A fitted model's guesses for possibly hypothetical materials

NdInGe2O7 in P21/c | ML-HSE06 hybrid DFT (remark: 4f levels left out) | estimated energy band gap 4.6 eV
BaHPZn in P4/nmm, no. 129 | ML-GW (G0W0 from r2SCAN) | estimated energy band gap 1.4 eV
Ba₂HgLa₁₁O₁₃ in C2/m, no. 12 | ML-HSE06 hybrid DFT | estimated energy band gap 0.0 eV
Hf₄Na₃Nb₃Te₁₂ in P2₁/m, no. 11 | ML-HSE06 hybrid DFT | estimated energy band gap 0.1 eV
InLi₃Sb₂ in Ibam, no. 72 | ML-HSE06 hybrid DFT | estimated energy band gap 0.4 eV
TlF₃·H₂O in Cm, no. 8 | ML-HSE06 hybrid DFT | estimated energy band gap 3.8 eV
Ca2Sb5O9Cl·Li2O in P1 | ML-HSE06 hybrid DFT | estimated energy band gap 3.3 eV
BeCd₂O₃ in Cmc2₁, no. 36 | ML-GW (G0W0 from r2SCAN) | estimated energy band gap 2.5 eV
Lu₂O₁₄Si₂Te₃Tl₂ in P2₁/c, no. 14 | ML-HSE06 hybrid DFT | estimated energy band gap 4.3 eV
Li₈N₁₂W₆Zr in P3̄1m, no. 162 | ML-HSE06 hybrid DFT | estimated energy band gap 1.0 eV
MgMn₃Ni₄O₄₈V₁₆ in C2, no. 5 | ML-HSE06 hybrid DFT | estimated energy band gap 2.4 eV
Cl₆Er₄Ge in Pbam, no. 55 | ML-HSE06 hybrid DFT (remark: 4f levels left out) | estimated energy band gap 0.0 eV